Surrogate-model predictions

[surrogate r²SCAN+rVV10] film of Ti3AlC(100) on AgIn5Se8(001) (remark: this method failed a lab check: work of separation): work of separation per unit area = 2.7 J m⁻²
[surrogate r²SCAN+rVV10] P6222 NbGe2(10-10) on Pa-3 PdSb2(100): work of separation per unit area = 1.9 J m⁻²